Surrogate-model predictions for possibly hypothetical materials:

Compound & Theory & Remark & CBO (second layer − the first layer) [eV] \\
\hline
In0.75Al0.25As0.25P0.75–Hg0.125Cd0.875S0.9375Se0.0625 heterointerface, pseudomorphic on Al0.75Ga0.25As(110) & ML-HSE06 with spin–orbit coupling & this method failed a lab check & -0.73 \\
In0.3125Ga0.6875As0.3125Sb0.6875–In0.8125Ga0.1875As0.75Sb0.25 heterointerface, pseudomorphic on GaSb(001) & ML-HSE06 with spin–orbit coupling & this method failed a lab check & -0.40 \\
Ge–Hg0.3125Zn0.6875S0.375Se0.625 heterointerface, pseudomorphic on In0.125Ga0.875As(110) & ML-HSE06 with spin–orbit coupling & this method failed a lab check & -0.30 \\
In0.25Ga0.75As/In0.9375Al0.0625P on In0.5Al0.5As0.625P0.375(110) & ML-HSE06 with spin–orbit coupling & this method failed a lab check & 0.33 \\
Si0.1875Ge0.78125Sn0.03125–SiGe (Ge fraction 0.15625) heterointerface, pseudomorphic on GaAs(001) & ML-HSE06 with spin–orbit coupling & this method failed a lab check & -0.62 \\
Zn0.25Mg0.75S0.4375Te0.5625–ZnMgTe (Zn fraction 0.3125) heterointerface, pseudomorphic on MgS0.3125Te0.6875(001) & ML-HSE06 with spin–orbit coupling & this method failed a lab check & 0.35 \\
InGaP (In fraction 0.3125)–MgSTe (Te fraction 0.0625) heterointerface, pseudomorphic on AlP(001) & ML-HSE06 with spin–orbit coupling & this method failed a lab check & 0.04 \\
In0.375Al0.625As/In0.375Ga0.625As0.8125P0.1875 on Sn(110) & ML-HSE06 with spin–orbit coupling & this method failed a lab check & -0.60 \\